Calculated results with some random noise added

Crystal; Symmetry; System; Functional; Remark; Result
GeO2; -; +3 state of Co_i, rutile; approximate HSE06; "At the highest saddle the closed shell isn't the lowest electronic state; If the spin changes on the way, to 4 unpaired electrons, the barrier in r2SCAN in the smaller cell could be as low as 1.75 eV; If the spin changes on the way, to 2 unpaired electrons, the barrier in r2SCAN could be as low as 1.59 eV; If the spin changes on the way, to 2 unpaired electrons, the barrier in HSE06 could be as low as 1.46 eV"; migration barrier (along [1 -1 0]) 2.67 eV
bulk 2H-WSe2; -; Ru atom at an interstitial site in the 0 charge state, unpaired electrons: 2; approximate r2SCAN; -; rate-limiting migration barrier (within the (0 0 1) plane) 0.78 eV
diamond; -; Ni atom at an interstitial site carrying total charge 0; approximate HSE06; -; hopping barrier for long-range diffusion (in all three dimensions) 0.12 eV
ZrO2; P21/c; N(O) diffusing via V(O) in charge state -1, monoclinic; approximate HSE06; -; migration barrier (along [0 1 0]) 3.07 eV
Si3N4; -; +2 state of Hf on interstitial sites, β-phase, unpaired electrons: 2; approximate HSE06; -; energy barrier for diffusion (excluding formation) (along [0 0 1]) 0.28 eV